Values estimated by a neural network for real and hypothetical materials (not first-principles results):

amorphous Sb19As14S25Se42 | ML-r2SCAN (remark: a learned potential made the glass) | static k value 15.9
As₃₈Ge₃₉Se₂₃ glass | ML-r2SCAN (remark: a learned potential made the glass) | static k value 19.1
SiO₂-Li₂O-Y₂O₃ glass (17.5 mol% Li₂O and 7.5 mol% Y₂O₃, balance SiO₂) | ML-r2SCAN (remark: a learned potential made the glass) | static k value 6.68
amorphous Zr92Ba8 oxynitride with 31% N | ML-r2SCAN (remark: a learned potential made the glass) | static k value 25.9
amorphous Si87Ba13 oxynitride with 40% N | ML-r2SCAN (remark: a learned potential made the glass) | static k value 7.42
amorphous Se68Ge32 oxide | ML-r2SCAN (remark: a learned potential made the glass) | static k value 8.2
B₀.₈₉Ga₀.₁₁O₁.₅ glass | ML-r2SCAN (remark: a learned potential made the glass) | static k value 4.03
Ga₀.₇₅Al₀.₁₇B₀.₀₈O₁.₅ glass | ML-r2SCAN (remark: a learned potential made the glass) | static k value 10.2
Bi₂O₃/Ga₂O₃-doped TeO₂ glass (10.5 mol% Bi₂O₃ and 6.4 mol% Ga₂O₃) | ML-r2SCAN (remark: a learned potential made the glass) | static k value 21.2
amorphous In76Ta18B6 oxynitride with 64% N | ML-r2SCAN (remark: a learned potential made the glass) | static k value 21.7
In₀.₈₁Sn₀.₁₉O₁.₅₉₅ glass | ML-r2SCAN (remark: a learned potential made the glass) | static k value 16.0
amorphous Ti68Zr26Mn6 oxide | ML-r2SCAN (remark: a learned potential made the glass) | static k value 27.7
amorphous Al79P15Ge6 oxide | ML-r2SCAN (remark: a learned potential made the glass) | static k value 7.49
Sc₀.₄Hf₀.₃₃Al₀.₁₆Si₀.₁₁OxNy glass (N/(N+O) = 0.21) | ML-r2SCAN (remark: a learned potential made the glass) | static k value 17.6
SiO₂-Al₂O₃-BaO glass (16.9 mol% BaO and 12.4 mol% Al₂O₃, balance SiO₂) | ML-r2SCAN (remark: a learned potential made the glass) | static k value 6.32
amorphous In26S56Te18 | ML-r2SCAN (remark: a learned potential made the glass) | static k value 19.6
Nb₂O₅-WO₃-TiO₂-SiO₂ glass (30.7 mol% Nb₂O₅, 27.5 mol% TiO₂ and 6.5 mol% SiO₂, balance WO₃) | ML-r2SCAN (remark: a learned potential made the glass) | static k value 17.4
HfO₂-Y₂O₃-SrO-SiO₂ glass (20.3 mol% SrO, 18.1 mol% SiO₂ and 13 mol% Y₂O₃, balance HfO₂) | ML-r2SCAN (remark: a learned potential made the glass) | static k value 14.8
B₂O₃/In₂O₃/Ga₂O₃-doped ZnO glass (6.9 mol% B₂O₃, 6.4 mol% In₂O₃ and 2.3 mol% Ga₂O₃) | ML-r2SCAN (remark: a learned potential made the glass) | static k value 12.0
Si₀.₇₈P₀.₁₅Al₀.₀₇O₂.₀₄ glass | ML-r2SCAN (remark: a learned potential made the glass) | static k value 3.99
SnO₂-CaO-MgO glass (26 mol% CaO and 6 mol% MgO, balance SnO₂) | ML-r2SCAN (remark: a learned potential made the glass) | static k value 13.8
As₇Ga₅Sb₁₁Se₇₇ glass | ML-r2SCAN (remark: a learned potential made the glass) | static k value 13.9
amorphous Ge32Zn33W21In14 oxide | ML-r2SCAN (remark: a learned potential made the glass) | static k value 11.0
amorphous Ga69In16Ti15 oxide | ML-r2SCAN (remark: a learned potential made the glass) | static k value 13.7